ML-r2SCAN+rVV10 predicts that Im-3m Ta(110) on Cmce Ba2PdF6(100) (remark: this method failed a lab check) has a work of separation of 2.1 J m-2.